Machine-learning estimates, not calculations

- Ag(111) in contact with SrMoO₃(110) (cubic perovskite structure): ML-estimated r2SCAN+rVV10 (remark: this method has passed no lab check, and failed one on pairs that react) separation work 1.01 J/m2
- hexagonal Co(0001) deposited on hexagonal LaGa₂(101̄2): ML-estimated r2SCAN+rVV10 ideal work of separation (W_sep) 2.69 J/m2
- orthorhombic Cu₃Sn(001) deposited on tetragonal GeO₂(101): ML-estimated r2SCAN+rVV10 (remark: this method failed a lab check: work of separation) ideal work of separation (W_sep) 0.82 J/m2
- P63/mmc Hf(0001) on P-1 Nb2Se9(010): ML-estimated r2SCAN+rVV10 (remark: this method failed a lab check: work of separation) ideal work of separation (W_sep) 3.3 J/m2
- orthorhombic Y₃Ge₅(011) deposited on cubic Pt(100): ML-estimated r2SCAN+rVV10 ideal work of separation (W_sep) 4.17 J/m2
- cubic AuZn(111) deposited on cubic CuBr(110): ML-estimated r2SCAN+rVV10 (remark: this method failed a lab check: work of separation) ideal work of separation (W_sep) 0.84 J/m2
- cubic Ir(111) deposited on cubic C(110): ML-estimated r2SCAN+rVV10 (remark: this method failed a lab check: work of separation) ideal work of separation (W_sep) 4.84 J/m2
- tetragonal AlInAs₂(100) [zincblende (110)] deposited on cubic LaP(100): ML-estimated r2SCAN+rVV10 ideal work of separation (W_sep) 0.82 J/m2
- Ir(111) on BaO(001) (rock salt structure): ML-estimated r2SCAN+rVV10 (remark: this method failed a lab check: a work of adhesion's change between two substrates) separation work 0.95 J/m2
- cubic NiAl(111) deposited on tetragonal La₂O₂Te(101): ML-estimated r2SCAN+rVV10 (remark: this method failed a lab check: work of separation) ideal work of separation (W_sep) 1.25 J/m2
- cubic Nb₃Te(100) deposited on cubic GeTe(100): ML-estimated r2SCAN+rVV10 (remark: this method failed a lab check: work of separation) ideal work of separation (W_sep) 2.5 J/m2
- hexagonal Re(0001) deposited on orthorhombic InS(010): ML-estimated r2SCAN+rVV10 (remark: this method failed a lab check: work of separation) ideal work of separation (W_sep) 2.75 J/m2
- tetragonal Mo₂B(001) deposited on orthorhombic LaRh(010): ML-estimated r2SCAN+rVV10 ideal work of separation (W_sep) 3.08 J/m2
- tetragonal TaO₂(100) deposited on cubic PrB₆(111): ML-estimated r2SCAN+rVV10 ideal work of separation (W_sep) 1.44 J/m2
- Im-3m Li(100) on P-31m Li2ZrF6(20-21): ML-estimated r2SCAN+rVV10 (remark: this method failed a lab check: work of separation) ideal work of separation (W_sep) 0.53 J/m2
- W(100) [Im3̄m] deposited on orthorhombic InBr(010): ML-estimated r2SCAN+rVV10 (remark: this method failed a lab check: work of separation) ideal work of separation (W_sep) 1.56 J/m2